hexagonal silicon carbide (SiC) in P6cc, Cu interstitial defect (Cu_{i}); an ML model of the study of a defect (r2SCAN, against HSE06's band edges) (remark: further charges may be stable); mid-gap defect formation energy in the most favourable chemical-potential limit 5.01 eV
hexagonal β-copper(I) thiocyanate, Rh-for-S substitution (RhS); an ML model of the study of a defect (r2SCAN, against HSE06's band edges) (remark: further charges may be stable); mid-gap defect formation energy in the most favourable chemical-potential limit 2.77 eV
monoclinic BaGeSiS4 in P2_1/m, Ga-for-S substitution (GaS), defect formation energy minimized over growth conditions; ML-r2SCAN+rVV10 with HSE06 band edges (remark: further charges may be stable); formation energy with the Fermi level at midgap 2.50 eV
gamma-Ta2Ba4O9 in P6_3/m, La-for-Ba substitution (LaBa), defect formation energy minimized over growth conditions; ML-r2SCAN with HSE06 band edges (remark: further charges may be stable); formation energy with the Fermi level at midgap -1.23 eV
cubic lead sulfide (PbS) in Fm-3m, Li interstitial defect (Li_{i}); an ML model of the study of a defect (r2SCAN+rVV10, against HSE06's band edges) (remark: further charges may be stable); mid-gap defect formation energy in the most favourable chemical-potential limit 0.62 eV
tetragonal BeMg3Se4 in I-42m, Li-for-Be substitution (LiBe), defect formation energy minimized over growth conditions; ML-r2SCAN with HSE06 band edges (remark: further charges may be stable); formation energy with the Fermi level at midgap 0.02 eV
orthorhombic vanadium oxytrifluoride (VOF3) in Cmcm, vanadium self-interstitial, defect formation energy minimized over growth conditions; ML-r2SCAN+rVV10 with HSE06 band edges (remark: further charges may be stable); formation energy with the Fermi level at midgap -0.38 eV
monoclinic Al2MgTe2S2 in C2, Be-for-Al substitution (BeAl); an ML model of the study of a defect (r2SCAN+rVV10, against HSE06's band edges, with one trapped carrier's self-interaction removed) (remark: further charges may be stable); mid-gap defect formation energy in the most favourable chemical-potential limit 0.67 eV